* amorphous Ta0.43Te0.38Hf0.19O2.21: ML-r²SCAN with HSE06's shift (remark: a learned potential made the glass; this method failed a lab check) predicted E_g (Tauc) 4.11 eV
* amorphous In45Ge20Sn21Si14 oxide: ML-r²SCAN with HSE06's shift (remark: a learned potential made the glass; this method failed a lab check) predicted E_g (Tauc) 2.79 eV
* amorphous aluminum silicon zirconium oxynitride (Al0.43Si0.3Zr0.27O1.604N0.121): ML-r²SCAN with HSE06's shift (remark: a learned potential made the glass; this method failed a lab check) predicted E_g (Tauc) 4.94 eV
* amorphous Si61B29Li10 oxide: ML-r²SCAN with HSE06's shift (remark: a learned potential made the glass; this method failed a lab check) predicted E_g (Tauc) 7.78 eV
* amorphous Se0.36Al0.33Bi0.31: ML-r²SCAN with HSE06's shift (remark: a learned potential made the glass; this method failed a lab check) predicted E_g (Tauc) 1.30 eV
* amorphous Te0.69Ge0.24Ga0.07: ML-r²SCAN with HSE06's shift (remark: a learned potential made the glass; this method failed a lab check) predicted E_g (Tauc) 0.58 eV
* amorphous Se0.49Sn0.23Sb0.21S0.07: ML-r²SCAN with HSE06's shift (remark: a learned potential made the glass; this method failed a lab check) predicted E_g (Tauc) 1.08 eV
* amorphous Si0.46Ge0.35Mg0.19O1.81: ML-r²SCAN with HSE06's shift (remark: a learned potential made the glass; this method failed a lab check) predicted E_g (Tauc) 5.10 eV